# Learned estimates of DFT results for materials that may not exist

## orthorhombic BaTcS<sub>3</sub> (Cmc2<sub>1</sub>)
ML-r2SCAN shifted to the HSE06 gap results
refractive index along the c axis at 589 nm: 3.94

## GaAs0.25Sb0.75/GaAs0.6875Sb0.3125 on GaAs(001)
ML-HSE06+SOC results
estimated band gap of GaAs<sub>0.25</sub>Sb<sub>0.75</sub>: 0.60 eV

## tetragonal Mg<sub>3</sub>In<sub>4</sub>Ga (I4/mmm)
ML-r2SCAN results
minimum plasma frequency: 7.25 eV

## monoclinic KAsOSe (Cc)
ML-HSE06 results
estimated lowest direct bandgap: 2.93 eV